{"compound": "cubic TaN(100)/wurtzite-derived Mg2PN3(100) interface", "method": "ML-r2SCAN+rVV10 with HSE06 band edges", "remark": "this method failed a lab check", "hole barrier [eV]": 2.44}
{"compound": "P6/mmm LaCu2(10-11) on F-43m DyNiSb(100)", "method": "ML-r2SCAN+rVV10 with HSE06 band edges", "remark": "this method failed a lab check; 4f levels left out", "hole barrier [eV]": 0.25}
{"compound": "orthorhombic ZrPtGe(001)/cubic SrS(100) interface", "method": "ML-r2SCAN+rVV10 with HSE06 band edges", "remark": "this method failed a lab check", "hole barrier [eV]": 2.62}
{"compound": "hexagonal Ti(0001)/monoclinic AsS2(100) interface", "method": "ML-r2SCAN+rVV10 with HSE06 band edges", "remark": "this method failed a lab check", "hole barrier [eV]": 0.99}
{"compound": "Fd-3m ZrW2(110) on C2/m AlNbO4(001)", "method": "ML-r2SCAN+rVV10 with HSE06 band edges", "remark": "this method failed a lab check", "hole barrier [eV]": 4.49}
{"compound": "α-W(110)/rock-salt LiF(100) interface", "method": "ML-r2SCAN+rVV10 with HSE06 band edges", "remark": "this method failed a lab check", "hole barrier [eV]": 6.04}
{"compound": "trigonal TiSe2(0001)/rhombohedral AgScO2(01-12) interface", "method": "ML-r2SCAN+rVV10 with HSE06 band edges", "remark": "this method failed a lab check", "hole barrier [eV]": 0.80}
{"compound": "tetragonal TaMoN(001)/rock-salt TmN(100) interface", "method": "ML-r2SCAN+rVV10 with HSE06 band edges", "remark": "this method failed a lab check; 4f levels left out", "hole barrier [eV]": 1.12}